Surrogate-model predictions

ZnO, Co interstitial migration, q = +1 / ML-predicted HSE06 / migration barrier: 0.74 eV